Estimates, from a fitted model

Table. ML-estimated band gap [electron volts].
As0.95P0.05: 0.70
Cd0.95Fe0.05Cu2SiS4: 2.52
thallium indium aluminum telluride TlIn0.25Al0.75Te2: 1.16
aluminum gallium phosphide Al0.52Ga0.48P: 2.38
Br3O6Pr3W: 3.27
Ge0.3Ti0.7O2: 3.15
H7NaO4: 6.54
niobium zinc indium oxide NbZn0.3In0.7O4: 3.97
K3HoV1.84P0.16O8: 3.60
CdCs3LuS7Tb2: 3.16
Ag2MnSnTe4: 0.78
Br12Cs4CuSb2: 1.22
Cs0.95H0.05I: 5.89
FeN4ZnZr2: 1.41
YTa0.25Nb0.75O4: 4.50
CuLi2Mo2O8 (space group P-1): 2.30